monoclinic TlBi$_2$In$_3$S$_9$ (P2$_1$/m, No. 11), v$_\text{S}$ (q = 0) center, S-rich; ML-r2SCAN+rVV10; ΔE$_f$: 0.97 eV
monoclinic C$_4$H$_2$N$_3$O$_4$Rb (P2$_1$/c, No. 14), v$_\text{O}$ (q = 0) center, O-rich; ML-DFT (r2SCAN); ΔE$_f$: 2.29 eV